Predictions of a model fitted to DFT.

Crystal, Space group, System, Theory, E_m [eV]
YInO₃, Ibca, "vacancy-mediated O self-diffusion, ion charge: -2, path: the easiest", ML-r²SCAN on a learned potential's paths, 0.85
CdGa₄As₄S, R3m, "vacancy-mediated Cd self-diffusion, ion charge: 2, path: the easiest", ML-r²SCAN on a learned potential's paths, 0.92
LiSr₄B₃P₆, Im3̄m, "Li hopping between interstitial positions, ion charge: 1, path: the easiest", ML-r²SCAN on a learned potential's paths, 0.41
GeSi₃O₈, P3₂21, "vacancy-mediated Si self-diffusion, ion charge: 3, path: the easiest", ML-HSE06 on a learned potential's paths, 1.95
Ra₂DyCu₃O₇, Pmmm, "vacancy-mediated O self-diffusion, path: the easiest", ML-r²SCAN on a learned potential's paths, 0.68
Sc₄C₅, Pbam, "Sc hopping between interstitial positions, path: the easiest", ML-r²SCAN on a learned potential's paths, 1.05
LiFe3Al6Si6O21(AsO3)3F, R3m, "F migration by the interstitial mechanism, charge: -1, path: the easiest", ML-r²SCAN+U on a learned potential's paths, 1.48
InSbS3, Pnma, "S migration by the vacancy mechanism, charge: -2, path: the easiest", ML-r²SCAN+rVV10 on a learned potential's paths, 0.80
LiBa₂IO₆, P2₁, "vacancy-mediated O self-diffusion, ion charge: -2, path: the easiest", ML-r²SCAN on a learned potential's paths, 0.67
SrFeSbO₅, P1̄, "vacancy-mediated Sr self-diffusion, ion charge: 2, path: the easiest", ML-HSE06 on a learned potential's paths, 2.52
Y₈SbP₇, F4̄3m, "vacancy-mediated Y self-diffusion, ion charge: 3, path: the easiest", ML-HSE06 on a learned potential's paths, 1.98
Zr₆Ga₂O, Fm3̄m, "O hopping between interstitial positions, path: the easiest", ML-r²SCAN on a learned potential's paths, 1.64
ferroelectric perovskite CdTiO₃, Pna2₁, "vacancy-mediated Cd self-diffusion, ion charge: 3, path: the easiest", ML-HSE06 on a learned potential's paths, 1.94
MgAl2Ge2, P-3m1, "Al migration by the interstitial mechanism, path: the easiest", ML-r²SCAN on a learned potential's paths, 0.64
scheelite GdVO₄, -, "vacancy-mediated Gd self-diffusion, ion charge: 3, path: the easiest", ML-HSE06 on a learned potential's paths, 2.89
CdGeP2, I-42d, "Cd migration by the interstitial mechanism, charge: 2, path: the easiest", ML-HSE06 on a learned potential's paths, 0.23
scheelite-type RaMoO₄, -, "vacancy-mediated O self-diffusion, ion charge: -2, path: the easiest", ML-r²SCAN on a learned potential's paths, 0.58
Mo3Pd, Pm-3n, "Pd migration by the vacancy mechanism, path: the easiest", ML-r²SCAN on a learned potential's paths, 1.61
Dy2Se3, P-6m2, "Dy migration by the interstitial mechanism, charge: 3, path: the easiest", ML-r²SCAN+rVV10 on a learned potential's paths, 1.68
TlAg₃₁S₁₆, Imm2, "Tl hopping between interstitial positions, ion charge: 1, path: the easiest", ML-r²SCAN on a learned potential's paths, 0.39
Ru7PtO16, Immm, "O migration by the vacancy mechanism, path: the easiest", ML-r²SCAN on a learned potential's paths, 1.73
In6IrO12, R-3, "In migration by the vacancy mechanism, charge: 3, path: the easiest", ML-r²SCAN on a learned potential's paths, 1.86
Mn₆Zn₁₀Fe₃N₅, Cmmm, "Mn hopping between interstitial positions, path: the easiest", ML-r²SCAN on a learned potential's paths, 0.96
YO2, Pnma, "O migration by the vacancy mechanism, charge: -2, path: the easiest", ML-r²SCAN+U on a learned potential's paths, 0.67
Ga₇InAs₈, F4̄3m, "In hopping between interstitial positions, ion charge: 3, path: the easiest", ML-HSE06 on a learned potential's paths, 0.83
LiBeVO₄, I4̄, "vacancy-mediated O self-diffusion, ion charge: -2, path: the easiest", ML-HSE06 on a learned potential's paths, 1.03
CdZnS₂, R3m, "Zn hopping between interstitial positions, ion charge: 2, path: the easiest", ML-r²SCAN+rVV10 on a learned potential's paths, 0.76
CuGeO₃, R3̄, "vacancy-mediated Cu self-diffusion, ion charge: 2, path: the easiest", ML-r²SCAN on a learned potential's paths, 1.93
GdNiO₂, C2/m, "Ni hopping between interstitial positions, ion charge: 2, path: the easiest", ML-r²SCAN+U on a learned potential's paths, 0.71
TlPd₅Cl₁₁, C2/m, "vacancy-mediated Cl self-diffusion, ion charge: -1, path: the easiest", ML-r²SCAN+rVV10 on a learned potential's paths, 0.70
MgPd₄Ag₄, I4/mmm, "Mg hopping between interstitial positions, path: the easiest", ML-r²SCAN on a learned potential's paths, 0.83
NiInGe, P4/nmm, "Ge hopping between interstitial positions, path: the easiest", ML-r²SCAN on a learned potential's paths, 0.53